Rough figures, taken from calculations and perturbed at random.

Checked the approximate r2SCAN migration barrier (in all three dimensions) for migration of the hydrogen interstitial in copper oxide (Cu₂O) (No. 224, cuprite, q=+1) and got about 0.6 eV.
If approximate r2SCAN with HSE06 band edges is used for ZrRh3 on β-Ga2O3(100) (remark: this method failed its lab check), the resulting electron barrier is about 0.34 eV.
In the case of P in a void of the film (site 2, with 3 Zr and 3 Si as neighbours) at a contact of amorphous Zr0.50Si0.50 on Si, sample 2, the shift of the electron barrier from approximate r2SCAN (Ansatz, on VASP's structure, k points: 4) is 0.26 eV.
Our approximate r2SCAN estimate of the unrelaxed work of separation for the crystalline Nb₃V/a-ZrO₂ interface, with 7 O/nm² at the interface (remark: a learned potential made the glass) is 2.77 J/m².
For the migration barrier (in all three dimensions) for migration of the aluminum interstitial in zinc selenide (ZnSe) (q=+3) (remark: In r2SCAN a form with the displaced host atom further from the guest, or the host further rearranged, lies up to 0.2 eV below the lowest compact form), the approximate HSE06 value is 0.97 eV.
The approximate r2SCAN+rVV10 with HSE06 band edges number for the hole barrier from the lower sheet into the upper of 1L-MoO₃/1L-Bi₂Te₃ (remark: unreliable, as it has next to no gap; this method failed a lab check: barrier for holes) is 2.56 eV.
Applied to a complex of a substitutional sulfur impurity at the carbon site and a substitutional titanium impurity at the silicon site in 4H-SiC, approximate r2SCAN gives the binding energy (positive if they attract) (S_C(+1) + Ti_Si(0) → S_C–Ti_Si(+1)) as about 1.1 eV.
Entry for Ge on Si's site next to interstitial F in diamond cubic Si (Fd-3m): approximate HSE06 binding energy (positive if they attract) (Fermi level at mid-gap) = about 0.00 eV.
The approximate r2SCAN prediction for the upper bound on the migration barrier (in all three dimensions) of the germanium–vacancy pair moving on the aluminum sublattice in aluminum oxide (Al₂O₃) (No. 12, θ-phase, q=-2) is about 3.42 eV.
The predicted binding energy (positive if they attract) (Fermi level at mid-gap) for a complex of a substitutional chlorine impurity at the selenium site and the selenium vacancy in 2H-WSe₂, using approximate HSE06, is about 0.57 eV.
Estimated work of separation for an Immm RbO(011)/P4₂/mnm ZnF₂(100) stack (approximate r2SCAN+rVV10): 0.8 J/m².
For the energy relative to the main interface site (in place of Ga, in the interior of GaAs) of Mn replacing Al or Ga at the interface of Al₀.₅Ga₀.₅As grown on GaAs(001) (1.56×10¹⁴/cm²), approximate HSE06 yields about 0.03 eV.
For a system consisting of a complex of a substitutional nitrogen impurity at the oxygen site and silicon on the hafnium site in hafnon (HfSiO₄) (remark: N_O–Si_Hf(+5) may not be converged; N_O(+5) may not be converged; the host may rearrange around N_O(+5)), the approximate PBE0 binding energy (positive if they attract) (N_O(+5) + Si_Hf(0) → N_O–Si_Hf(+5)) is 3.26 eV.
